Machine-learning estimates, not calculations

At the ML-estimated HSE06 level, the B_Hf-La_Hf complex in monoclinic HfO2 (remark: shallow levels aren't counted) shows a CBM-referenced depth of ε(+1/0) of 5.14 eV.

According to estimated HSE06, a W_Ga substitution beside O on the N site in wurtzite GaN (P63mc) (remark: shallow levels aren't counted) has a +4/+3 ionization level above the VBM of 0.43 eV.